At the ML-r²SCAN+rVV10 level, Bi7Hg6CuBaP8 (Pm, monoclinic) shows a shear modulus G of 15.0 GPa.
At the ML-r²SCAN+rVV10 level, (CH4)2Mo7O14·2NH3 (Pm) shows a predicted band gap of 0.87 eV.
At the ML-r2SCAN level, Mo8Eu4RbK3O32 (C2, monoclinic) shows a predicted band gap of 0.46 eV.
At the ML-r2SCAN level, AlZnAsS (R3m, rhombohedral) shows an effective mass of a hole (m*_h) of 0.50 m_0.
According to ML-r2SCAN, the Ti5Si3(10-12) surface (P6_3/mcm, hexagonal) has a work function Φ of 4.12 eV.
At the ML-r2SCAN level, Ti4Mg8O7N5 (C2/m, monoclinic) shows an unscreened plasma frequency of 2.44 eV.
At the ML-r2SCAN level, the (110) surface of Rb2PbO3 (Cmcm) shows an ionization potential (IP) of 3.50 eV.
At the ML-r2SCAN level, the (109) surface of Mg2NiN2 (I4/mmm) shows an ionization potential (IP) of 4.23 eV.
At the ML-r²SCAN+U level, AlDy6NaO8F6 (R-3m, rhombohedral) (at 300 K) shows a phonon thermal conductivity of the isotopically pure crystal of 3.14 W m-1 K-1.
According to an ML model of a dielectric-dependent hybrid + spin-orbit coupling, K0.5Ag0.5NbO3/KTa0.5Sb0.5O3 on KTa0.75Sb0.25O3(001) (remark: this method failed a lab check) has a valence-band offset (K0.5Ag0.5NbO3 minus KTa0.5Sb0.5O3) of 0.81 eV.
At the ML-PBEsol level, Ga2Ti4SeC4Cl3 (P-3m1) shows an incompressibility of 56 GPa.
According to ML-r²SCAN with hybrid band edges, amorphous Zn0.6Ti0.4O1.02N0.25 on GaN (remark: a learned potential made the glass; this method failed a lab check) has a conduction band discontinuity (Zn0.6Ti0.4O1.02N0.25 relative to GaN) of 0.63 eV.
At the ML model of a learned potential level, a-Si–Ta–Al–O (24.7 at.% Si, 6.5 at.% Ta, 1.3 at.% Al and 67.5 at.% O) shows a mass density of 3.15 g/cm3.
At the ML-r2SCAN level, Sc9As10 (Cmmm, orthorhombic) shows a shear modulus G of 48.1 GPa.
According to ML-r²SCAN+rVV10, the SnPdCu2S4(301) surface (I-42m, tetragonal) has a surface formation energy of 0.65 J m-2.
At the ML-r2SCAN level, BiSeBr (P-3m1, trigonal) shows a shear modulus G of 8.9 GPa.
According to ML-HSE06, CaRaF4 (Cmcm, orthorhombic) has an electronic part of the relative permittivity (ε_el) of 2.19.
According to ML-r2SCAN, AuYGeO4 (Pnma) (at 300 K) has a phonon thermal conductivity of the isotopically pure crystal of 2.76 W m-1 K-1.
According to ML-DD-RSH-CAM, O vacancy in Ba3MgTa2O9 (P-3m1) (remark: further charges may be stable) has a (+/0) charge transition level above the VBM of 5.07 eV.
At the ML-HSE06 level, the GaLiH4(121) surface (I4_1/a, tetragonal) (from the bulk band edges) shows an ionization potential (IP) of 7.71 eV.
At the ML-HSE06 level, K2Na3I5 (R-3m, rhombohedral) shows a predicted band gap of 4.76 eV.
According to ML-r²SCAN+rVV10 with HSE06 band edges, the Ru(11-20)–1L-InSe interface (remark: this method failed a lab check) has an n-type Schottky barrier of 1.03 eV.
At the ML-r²SCAN+rVV10 level, the neutral Se vacancy in TiSeTe (P-6m2, hexagonal) (Se-rich) shows a formation energy E_f of 2.61 eV.
According to ML-r²SCAN+rVV10, a-GeSbTe (atomic ratio Ge:Sb:Te = 13:60:27) (remark: a learned potential made the glass) has a modulus of elasticity of 29.2 GPa.